Predictions of a model fitted to DFT for real and hypothetical materials (not simulated directly)

When trigonal CaMg₂Sb₂(0001)/perovskite LaLuO₃(001), fit 2 is calculated with ML-r²SCAN+rVV10 (remark: this method failed a lab check), the W_sep is 1.23 J/m².
We ran ML-r²SCAN+rVV10 on tetragonal NiF₂(100)/cubic TiW(100) [bcc (100)] (remark: this method failed a lab check) and found that its W_sep is 2.45 J/m².
We ran ML-r²SCAN+rVV10 on Pm-3m LiTl(110) on F-43m LiAlSi(110) (remark: this method failed a lab check) and found that its W_sep is 1.31 J/m².
When fluorite CaF₂(111)/β′-TaRu(101) is calculated with ML-r²SCAN+rVV10 (remark: this method failed a lab check), the W_sep is 1.18 J/m².
We ran ML-r²SCAN+rVV10 on hexagonal TaSi₂(0001)/hexagonal Cr₂AlC(0001) (remark: this method failed a lab check) and found that its W_sep is 5.55 J/m².
We ran ML-r²SCAN+rVV10 on orthorhombic HfSi₂(010)/tetragonal FeGa₃(001) (remark: this method failed a lab check) and found that its W_sep is 2.94 J/m².
We ran ML-r²SCAN+rVV10 on cubic Na₂S(110)/δ-Ni₂Si(100) (remark: this method failed a lab check) and found that its W_sep is 1.45 J/m².
We ran ML-r²SCAN+rVV10 on tetragonal NbAs(001)/hexagonal In₂Se₃(101̄0) (remark: this method failed a lab check) and found that its W_sep is 2.39 J/m².